Properties predicted by machine learning for materials that may not exist (not first-principles results)

- LuMg2Cr3Se8 [R-3m], (01-12) surface: ML-DFT (r2SCAN) r2SCAN-calculated adsorption energy E_ads for CO -0.83 eV
- Nb2O5 [C2/c], (111) surface: an ML model of the study of adsorption in HSE06 (starting from r2SCAN's structures) adsorption energy E_ads of CO calculated with the HSE06 hybrid functional -0.39 eV
- Te3Re2Tl [P4/mmm], (001) surface: ML-RPBE DFT-RPBE adsorption energy E_ads of O 1.44 eV
- PtY5S4 [I4/mmm], (104) surface: an ML model of the study of adsorption in HSE06 (starting from r2SCAN's structures) HSE06-calculated oxygen adsorption energy ΔE_O -1.44 eV
- Ga5Ge2Bi [P1], (110) surface: ML-RPBE DFT-RPBE adsorption energy E_ads of H 0.14 eV
- ordered Sr0.5Ca0.5Ir2 [F-43m], (210) surface: ML-RPBE DFT-RPBE adsorption energy E_ads of H -0.79 eV
- Fe6AlB2 [Immm], (001) surface: ML-RPBE RPBE E_ad(CO) -1.50 eV
- CdAg2GeTeS3 [Cm], (010) surface: an ML model of the study of adsorption in HSE06 (starting from r2SCAN's structures) adsorption energy E_ads of CO calculated with the HSE06 hybrid functional -0.30 eV